Compound & Space group & Method & Static dielectric constant \\
\hline
trigonal Sn$_{2}$Sb$_{2}$Te$_{4}$S & No. 164 & ML-r2SCANh & 204 \\
Ca3LaIrO6 & P21 & ML-r2SCAN meta-GGA & 18 \\
orthorhombic CeZr$_{2}$F$_{11}$ & No. 72 & ML-r2SCAN+U and HSE06 & 9 \\
Al2MoO6 & P42/mnm & ML-r2SCAN meta-GGA & 28 \\